Machine-learning estimates, not calculations

We ran ML-HSE06 on the Li_i defect in the first coordination shell of one Y atom in place of a host Hf atom in monoclinic HfO2 in P21/c (remark: shallow levels aren't counted) and found that its +1/0 charge-state transition energy above the VBM is 0.28 eV. We ran ML-estimated HSE on interstitial H next to interstitial vanadium (V, which isn't a vacancy) in monoclinic ZrO2 in P21/c (remark: shallow levels aren't counted) and found that its transition level above valence band (0/-1) is 4.53 eV.